Rough figures, taken from calculations and perturbed at random

approximate DFT-HSE06 run on 4H-silicon carbide, vanadium substitutional on Si next to a missing Si atom (remark: vanadium_Si–v_Si(0) can rearrange into a lower defect; vanadium_Si–v_Si can rearrange into a lower defect; v_Si can rearrange into a lower defect) finished: pair binding energy (positive if bound) for neutral defects = 0.78 eV
approximate DFT-HSE06 run on zinc-blende GaAs (F-43m), Cu on Ga's site next to Si on Ga's site finished: pair binding energy (positive if bound) for p-type limit, EF = Ev = 0.31 eV